Surrogate-model predictions

When a P–F defect pair (PO–FO) in monoclinic hafnium(IV) oxide (P21/c) is calculated with surrogate HSE06, the complex binding energy (F_O^• + P_O^••••••• -> (F_O-P_O)^••••••••, isolated defects minus complex) is -1.3 eV.